Neural-network predictions for known or invented materials (not calculations)

Cd3MnO4 (cadmium manganese oxide) [#65], (310) face; ML-DFT (r2SCAN); vacuum work function 4.0 eV